Surrogate-model predictions

Al(111) [Fm$\bar{3}$m]/MoO$_{2}$(101) [P4$_{2}$/mnm] stack; ML-estimated r2SCAN+rVV10; work of separation per unit area: 2.33 J/m2
Pd(111) on PdSi(111) (MnP structure); ML-estimated r2SCAN+rVV10 (remark: this method has passed no lab check, and failed one on pairs that react); interface separation energy: 3.73 J/m2
Ta(110) [Im$\bar{3}$m]/Tc(10$\bar{1}$0) [P6$_{3}$/mmc] stack; ML-estimated r2SCAN+rVV10; work of separation per unit area: 5.56 J/m2
film of hexagonal aluminum nitride (11-20) on rhombohedral barium hexafluorostannate (10-10); ML-estimated r2SCAN+rVV10; work of separation per unit area: 1.93 J/m2
Ca$_{3}$BiN(110) [Pm$\bar{3}$m]/Pb$_{3}$O$_{4}$(100) [Pbam] stack; ML-estimated r2SCAN+rVV10; work of separation per unit area: 1.37 J/m2
BaZrN$_{2}$(001) [P4/nmm]/BaS$_{3}$(100) [P$\bar{4}$2$_{1}$m] stack; ML-estimated r2SCAN+rVV10; work of separation per unit area: 0.62 J/m2
PdTe(0001) [P6$_{3}$/mmc]/KLaO$_{2}$(10$\bar{1}$4) [R$\bar{3}$m] stack; ML-estimated r2SCAN+rVV10 (remark: this method failed a lab check: work of separation); work of separation per unit area: 0.89 J/m2
Pnma BaI2(001) on R-3m Ba2PCl(0001); ML-estimated r2SCAN+rVV10; work of separation per unit area: 0.38 J/m2
HfH$_{2}$(112) [I4/mmm]/ZrTe$_{2}$(0001) [P$\bar{3}$m1] stack; ML-estimated r2SCAN+rVV10; work of separation per unit area: 1.09 J/m2
P6/mmm ZrB2(11-20) on Pm-3m LaCd(110); ML-estimated r2SCAN+rVV10; work of separation per unit area: 2.76 J/m2
Sr$_{2}$GeSe$_{4}$(010) [Ama2]/Sr$_{3}$SiO(100) [Pnma] stack; ML-estimated r2SCAN+rVV10; work of separation per unit area: 1.52 J/m2
CuAlTe$_{2}$(001) [I$\bar{4}$2d]/MgH$_{2}$(110) [P4$_{2}$/mnm] stack; ML-estimated r2SCAN+rVV10; work of separation per unit area: 0.66 J/m2
Ba(110) on Si3N4(10−10) (β-silicon nitride structure); ML-estimated r2SCAN+rVV10 (remark: this method failed its lab check); interface separation energy: 1.43 J/m2
BaAg$_{2}$(011) [Imma]/ZrSiS(001) [P4/nmm] stack; ML-estimated r2SCAN+rVV10; work of separation per unit area: 0.92 J/m2
P6/mmm YSi2(10-10) on Fdd2 Sr3As4(110); ML-estimated r2SCAN+rVV10 (remark: this method failed a lab check: work of separation); work of separation per unit area: 1.06 J/m2
YAlO$_{3}$(001) [Pnma]/Ca$_{2}$GeO$_{4}$(010) [Pnma] stack; ML-estimated r2SCAN+rVV10; work of separation per unit area: 1.84 J/m2
Hf$_{5}$Ge$_{3}$(10$\bar{1}$1) [P6$_{3}$/mcm]/Ga(001) [Cmce] stack; ML-estimated r2SCAN+rVV10; work of separation per unit area: 2.6 J/m2
P6/mmm TiB2(10-12) on P6/mmm TaB2(10-12); ML-estimated r2SCAN+rVV10; work of separation per unit area: 7.16 J/m2
Ti$_{2}$O$_{3}$(01$\bar{1}$2) [R$\bar{3}$c]/VTc(110) [Pm$\bar{3}$m] stack; ML-estimated r2SCAN+rVV10; work of separation per unit area: 3.08 J/m2
TaAs(001) [I4$_{1}$md]/Rb$_{2}$Se(111) [Fm$\bar{3}$m] stack; ML-estimated r2SCAN+rVV10 (remark: this method failed a lab check: work of separation); work of separation per unit area: 0.64 J/m2
TaN(10$\bar{1}$1) [P$\bar{6}$2m]/Rb$_{2}$PtS$_{2}$(001) [Immm] stack; ML-estimated r2SCAN+rVV10 (remark: this method failed a lab check: work of separation); work of separation per unit area: 0.46 J/m2
CuSe$_{2}$(010) [Pnnm]/Re(10$\bar{1}$1) [P6$_{3}$/mmc] stack; ML-estimated r2SCAN+rVV10; work of separation per unit area: 3.28 J/m2
Bi$_{3}$Se$_{4}$(0001) [R$\bar{3}$m]/Nb$_{3}$Au(111) [Pm$\bar{3}$n] stack; ML-estimated r2SCAN+rVV10; work of separation per unit area: 3.33 J/m2
La(001)/Li$_{3}$PO$_{4}$(010) (lithiophosphate type) interface; ML-estimated r2SCAN+rVV10 (remark: this method failed a lab check: a work of adhesion's change between two substrates); interface separation energy: 0.6 J/m2
LaOF(100) [P4/nmm]/ZnSnAs$_{2}$(110) [I$\bar{4}$2d] stack; ML-estimated r2SCAN+rVV10; work of separation per unit area: 1.19 J/m2
Ni$_{3}$Ge(111) [Pm$\bar{3}$m]/FeRh(111) [Pm$\bar{3}$m] stack; ML-estimated r2SCAN+rVV10; work of separation per unit area: 3.36 J/m2
Ta(110)/WO$_{3}$($\bar{1}$01) (monoclinic tungsten trioxide type) interface; ML-estimated r2SCAN+rVV10 (remark: this method failed a lab check: a work of adhesion's change between two substrates); interface separation energy: 1.9 J/m2
Cmcm TaB(010) on Cmc21 BaMgF4(010); ML-estimated r2SCAN+rVV10 (remark: this method failed a lab check: work of separation); work of separation per unit area: 0.7 J/m2
P6/mmm HfB2(10-11) on Fm-3m La(110); ML-estimated r2SCAN+rVV10; work of separation per unit area: 2.87 J/m2
I4/mcm V5Si3(110) on P63/mmc Nb2GaC(10-10); ML-estimated r2SCAN+rVV10; work of separation per unit area: 2.93 J/m2
Cu(110) [Fm$\bar{3}$m]/Nb$_{5}$Se$_{4}$(100) [I4/m] stack; ML-estimated r2SCAN+rVV10; work of separation per unit area: 0.97 J/m2
Yb(100) [Fm$\bar{3}$m]/ThSe(100) [Fm$\bar{3}$m] stack; ML-estimated r2SCAN+rVV10; work of separation per unit area: 1.01 J/m2